Neural-network predictions for possibly hypothetical materials (not calculations)

We ran ML-r2SCAN+rVV10 with HSE06 band edges on a hexagonal BeO (10-10)/monoclinic MgWO4 (010) heterostructure and found that its ΔEv (BeO relative to MgWO4) is 0.48 eV.
We ran ML-r2SCAN+rVV10 with HSE06 band edges on a cubic PbF2 (110)/cubic CaSe (100) heterostructure and found that its ΔEv (PbF2 relative to CaSe) is -2.87 eV.
We ran ML-r2SCAN+rVV10 with HSE06 band edges on a hexagonal PrBr3 (10-11)/cubic LaAlO3 (110) heterostructure (remark: 4f levels left out) and found that its ΔEv (PrBr3 relative to LaAlO3) is 0.66 eV.
When a SiC (110) (F-43m)/monoclinic ZnAs2 (010) heterostructure is calculated with ML-r2SCAN+rVV10 with HSE06 band edges, the ΔEv (SiC relative to ZnAs2) is -1.31 eV.
We ran ML-r2SCAN+rVV10 with HSE06 band edges on an orthorhombic perovskite BaTiO3 (100)/rhombohedral LiRhO2 (0001) heterostructure and found that its ΔEv (BaTiO3 relative to LiRhO2) is -1.25 eV.
We ran ML-r2SCAN+rVV10 with HSE06 band edges on an orthorhombic NdRhO3 (100)/InSe (0001) (P6_3/mmc) heterostructure (remark: 4f levels left out) and found that its ΔEv (NdRhO3 relative to InSe) is 0.00 eV.
We ran ML-r2SCAN+rVV10 with HSE06 band edges on a cubic K2Se (110)/corundum-type Cr2O3 (01-12) heterostructure and found that its ΔEv (K2Se relative to Cr2O3) is 0.93 eV.
We ran ML-r2SCAN+rVV10 with HSE06 band edges on Fm-3m Li3Sb(110) on Cc Ga2Se3(010) and found that its ΔEv (Li3Sb relative to Ga2Se3) is 1.40 eV.
We ran ML-r2SCAN+rVV10 with HSE06 band edges on a trigonal MgI2 (01-11)/tetragonal CuInSe2 (110) heterostructure and found that its ΔEv (MgI2 relative to CuInSe2) is -1.20 eV.
We ran ML-r2SCAN+rVV10 with HSE06 band edges on a rhombohedral ZnSnF6 (11-20)/CrVO4-type InVO4 (001) heterostructure and found that its ΔEv (ZnSnF6 relative to InVO4) is -2.19 eV.
We ran ML-r2SCAN+rVV10 with HSE06 band edges on a cubic RbI (100)/rhombohedral Al2O3 (0001) heterostructure and found that its ΔEv (RbI relative to Al2O3) is 1.17 eV.
When an orthorhombic GdScO3 (110)/cubic Cs2PbCl6 (111) heterostructure is calculated with ML-r2SCAN+rVV10 with HSE06 band edges (remark: 4f levels left out), the ΔEv (GdScO3 relative to Cs2PbCl6) is 1.23 eV.
We ran ML-r2SCAN+rVV10 with HSE06 band edges on a monoclinic As2Se3 (010)/cubic BaSnO3 (100) heterostructure, lattice match 2 and found that its ΔEv (As2Se3 relative to BaSnO3) is 1.02 eV.
We ran ML-r2SCAN+rVV10 with HSE06 band edges on I-43m Li3NbO4(100) on P63mc ZnO(11-20) and found that its ΔEv (Li3NbO4 relative to ZnO) is -0.84 eV.
When a cubic MgS (100)/orthorhombic perovskite KNbO3 (010) heterostructure, lattice match 2 is calculated with ML-r2SCAN+rVV10 with HSE06 band edges, the ΔEv (MgS relative to KNbO3) is 2.24 eV.
We ran ML-r2SCAN+rVV10 with HSE06 band edges on a cubic BaF2 (111)/rhombohedral Al2O3 (0001) heterostructure and found that its ΔEv (BaF2 relative to Al2O3) is -2.10 eV.
When a cubic LuNiSb (110)/α-SrTa2O6 (001) heterostructure is calculated with ML-r2SCAN+rVV10 with HSE06 band edges, the ΔEv (LuNiSb relative to SrTa2O6) is 4.53 eV.
We ran ML-r2SCAN+rVV10 with HSE06 band edges on an orthorhombic GeAsSe (001)/orthorhombic MgB7 (001) heterostructure and found that its ΔEv (GeAsSe relative to MgB7) is 0.03 eV.
When Fm-3m CoO(100) on Fm-3m SrO(100) is calculated with ML-r2SCAN+rVV10 with HSE06 band edges, the ΔEv (CoO relative to SrO) is 1.23 eV.
We ran ML-r2SCAN+rVV10 with HSE06 band edges on Fm-3m NaH(100) on F-43m InAs(110) and found that its ΔEv (NaH relative to InAs) is -1.85 eV.
When a cubic Mg3P2 (110)/tetragonal CuGaS2 (110) heterostructure is calculated with ML-r2SCAN+rVV10 with HSE06 band edges, the ΔEv (Mg3P2 relative to CuGaS2) is -0.40 eV.
We ran ML-r2SCAN+rVV10 with HSE06 band edges on an orthorhombic SrZnO2 (100)/cubic SrTe (100) heterostructure and found that its ΔEv (SrZnO2 relative to SrTe) is -1.31 eV.
When a rhombohedral CuInO2 (01-12)/rhombohedral Sb2Te3 (0001) heterostructure is calculated with ML-r2SCAN+rVV10 with HSE06 band edges, the ΔEv (CuInO2 relative to Sb2Te3) is -0.58 eV.
When Pnma Sr3GeO(100) on I-42d CuBS2(101) is calculated with ML-r2SCAN+rVV10 with HSE06 band edges, the ΔEv (Sr3GeO relative to CuBS2) is 1.67 eV.